Formula & Symmetry & Functional & Remark & Result \\
\hline
CuHf$_{2}$O$_{2}$(PO$_{4}$)$_{2}$ & P2$_{1}$/c, No. 14 & ML-HSE06 & - & ion-clamped dielectric constant 3.1 \\
La2YRuO6 & C2 & ML-r2SCAN & without LO-TO splitting & highest Γ-point phonon frequency 632 cm-1 \\
Fr$_{2}$Sc$_{5}$Cr$_{5}$S$_{16}$ & P$\bar{1}$, No. 2 & ML-r2SCAN & without LO-TO splitting & highest Γ-point phonon frequency 374 cm-1 \\
Hf$_{3}$Zr$_{2}$Co$_{4}$Ni$_{6}$Po$_{4}$Te$_{6}$ & I4mm, No. 107 & ML-r2SCAN & - & plasma frequency ω$_{p}$ 1.8 eV \\
glassy yttrium silicon titanium oxide (Si/(Y+Si+Ti) = 0.23, Ti/(Y+Si+Ti) = 0.16) & - & an ML model of a learned potential & - & density 4.5 g cm⁻³ \\
1L-WSSe (Se side down)/ruthenium(10$\bar{1}$0) interface & - & ML-r²SCAN+rVV10 with HSE06 band edges & this method failed a lab check & Schottky barrier Φ$_{n}$ 1.0 eV \\
Ce$_{3}$Y$_{2}$Co$_{14}$Ni$_{12}$B$_{4}$ & P$\bar{4}$3m, No. 215 & ML-r2SCAN & - & G-modulus 64 GPa \\
bismuth(0001) deposited on quartz-structured silica(0001) & - & ML-r²SCAN+rVV10 with HSE06 band edges & - & Schottky barrier Φ$_{n}$ 2.1 eV \\